LaYTeO6 (P2/c) was studied in ML-r2SCAN, quasi-harmonic to first order, where its mean linear thermal expansion coefficient at 300 K from r2SCAN equals 6.1 10⁻⁶/K.
tetragonal YRuOsSi2 (I-4m2) was studied in ML-r2SCAN, quasi-harmonic to first order, where its mean linear thermal expansion coefficient at 300 K from r2SCAN equals 6.7 10⁻⁶/K.
Within ML-r2SCAN+rVV10, Ba3GeS (Pm-3m) is found to have an α_V/3 at 300 K of 15.6 10⁻⁶/K.
Ca2RuO4 (P-62m) was studied in ML-DFT-r2SCAN, where its α_V/3 at 300 K equals 9.2 10⁻⁶/K.